Estimated by a model fitted to DFT

{"compound": "cubic Si(100) covered by tetragonal BaNb₇O₉(001)", "method": "ML-r²SCAN+rVV10", "remark": "this method failed a lab check: work of separation", "work of separation [J/m²]": 1.13}